Provenance: each value below was estimated by a machine-learned model emulating the named method, and none was calculated or measured. Some random noise has been added.

[ML-predicted r2SCAN] The energy of segregation (dopant at the optimal interface site minus dopant in the semiconductor) for the Ge_Si substitutional defect at the interface of Si(111) with an overlayer of Ga (remark: an idealized interface) is -0.03 eV.
Using ML-predicted r2SCAN, we find that the interface segregation energy (lowest-energy interface site minus semiconductor bulk site) for a single Ga atom replacing Si sitting between the NbPt2 (relaxed from COD 1523673) film and the Si(111) surface (remark: an idealized interface) is about -0.9 eV.
The ML-predicted r2SCAN number for the dopant segregation energy of P on a host lattice site sitting between the ZrRh3 (relaxed from COD 1539035) film and the Ge(110) surface (remark: an idealized interface) is -1.6 eV.
Property: bulk-to-interface transfer energy (dopant energy at the best interface site minus that in the semiconductor); system: one Sn atom in place of a host Si atom at the interface of Si(001) with an overlayer of Re2P (remark: an idealized interface); ML-predicted r2SCAN value: -1.04 eV.
